Estimates for ideal, clean interfaces

At the estimated r²SCAN+rVV10 level, the cubic HoTl(100)/cubic Si(110) interface (remark: this method failed a lab check: work of separation) shows a work of separation of 3.16 J/m².

According to estimated r²SCAN+rVV10, Ce(001) on Hf-ended SrHfO3(010) (orthorhombic perovskite structure) (remark: this method failed a lab check: a work of adhesion's change between two substrates) has a work of separation of 1.75 J/m².

According to estimated r²SCAN+rVV10, the cubic PbTiO3(100)/tetragonal BaTe2(101) interface has a work of separation of 0.7 J/m².

At the estimated r²SCAN+rVV10 level, the tetragonal Mo5Ge3(100)/rhombohedral AlF3(01-12) interface (remark: this method failed a lab check: work of separation) shows a work of separation of 0.67 J/m².

At the estimated r²SCAN+rVV10 level, the monoclinic NdSe2(100)/tetragonal KrF2(112) interface shows a work of separation of 1.6 J/m².

According to estimated r²SCAN+rVV10, the tetragonal BaTe3(100)/cubic Mg2Ge(111) interface has a work of separation of 1.04 J/m².

At the estimated r²SCAN+rVV10 level, the TiAl3-type NbGa3(001)/cubic LaPt2(110) interface shows a work of separation of 2.77 J/m².

According to estimated r²SCAN+rVV10, the tetragonal CoGa3(001)/tetragonal YSi2(001) interface has a work of separation of 3.01 J/m².

At the estimated r²SCAN+rVV10 level, the cubic CsF(110)/antiferroelectric PbZrO3(100) interface shows a work of separation of 0.92 J/m².

According to estimated r²SCAN+rVV10, the orthorhombic CuSe2(010)/tetragonal WSi2(101) interface has a work of separation of 1.53 J/m².

At the estimated r²SCAN+rVV10 level, the rhombohedral Pt3Te4(0001)/hexagonal YGa2(0001) interface shows a work of separation of 2.69 J/m².

At the estimated r²SCAN+rVV10 level, Ti(0001) on CoSi2(110) (fluorite structure) (remark: this method has passed no lab check, and failed one on pairs that react) shows a work of separation of 4.61 J/m².

According to estimated r²SCAN+rVV10, R-3m As(0001) on P4/mbm Hf3Ge2(110) has a work of separation of 2.16 J/m².

According to estimated r²SCAN+rVV10, P4/mbm Nb3B2(111) on P4/nmm LaOF(101) (remark: this method failed a lab check: work of separation) has a work of separation of 1.35 J/m².

According to estimated r²SCAN+rVV10, the hexagonal Ru(10-11)/hexagonal NbAu2(10-10) interface has a work of separation of 5.45 J/m².

According to estimated r²SCAN+rVV10, the hexagonal YSi2(10-10)/tetragonal BaWO4(001) interface (remark: this method failed a lab check: work of separation) has a work of separation of 0.53 J/m².

At the estimated r²SCAN+rVV10 level, Cmcm Hf3AlN(001) on Pm-3m ThTe(110) shows a work of separation of 2.08 J/m².

At the estimated r²SCAN+rVV10 level, the hexagonal ScB2(10-11)/tetragonal FePt(101) interface shows a work of separation of 3.86 J/m².

According to estimated r²SCAN+rVV10, P63/mcm Hf5Al3N(10-10) on P3121 AlAsO4(10-12) (remark: this method failed a lab check: work of separation) has a work of separation of 3.15 J/m².

According to estimated r²SCAN+rVV10, the Fe2P-type Pd2Si(11-21)/monoclinic ZnV2O6(201) interface (remark: this method failed a lab check: work of separation) has a work of separation of 1.02 J/m².

At the estimated r²SCAN+rVV10 level, I-43d Y2C3(100) on I-4 ZnGa2Se4(001) (remark: this method failed a lab check: work of separation) shows a work of separation of 2.59 J/m².

According to estimated r²SCAN+rVV10, Pm-3m SmRh(111) on Fm-3m Rb2PbCl6(111) (remark: this method failed a lab check: work of separation) has a work of separation of 2.52 J/m².

According to estimated r²SCAN+rVV10, Pnma ZrPtGe(001) on P4/nmm BiOBr(001) (remark: this method failed a lab check: work of separation) has a work of separation of 0.56 J/m².

At the estimated r²SCAN+rVV10 level, I4/mcm Ta2Ni(110) on P63/m LaBr3(11-20) (remark: this method failed a lab check: work of separation) shows a work of separation of 1.08 J/m².

At the estimated r²SCAN+rVV10 level, P4/mbm Nb3Si2(110) on I4/mcm Mo5Si3(110) shows a work of separation of 4.46 J/m².

At the estimated r²SCAN+rVV10 level, P213 CoSi(100) on Im-3m Cr(110) shows a work of separation of 4.05 J/m².

According to estimated r²SCAN+rVV10, the rhombohedral CaCO3(10-11)/columbite-type CaNb2O6(100) interface has a work of separation of 1.21 J/m².

According to estimated r²SCAN+rVV10, the face-centered cubic Pb(110)/half-Heusler NbFeSb(110) interface (remark: this method failed a lab check: work of separation) has a work of separation of 1.68 J/m².

According to estimated r²SCAN+rVV10, the hexagonal Ta2AlC(0001)/hexagonal BeO(0001)A interface (remark: this method failed a lab check: work of separation) has a work of separation of 3.12 J/m².

According to estimated r²SCAN+rVV10, the hexagonal MoSe2(0001)/zircon-type CaCrO4(101) interface has a work of separation of 0.31 J/m².

At the estimated r²SCAN+rVV10 level, I4/mmm Pa(110) on I4/mcm Ni2B(101) shows a work of separation of 4.52 J/m².

At the estimated r²SCAN+rVV10 level, the cubic La(100)/hexagonal Mo2GaC(0001) interface shows a work of separation of 3.29 J/m².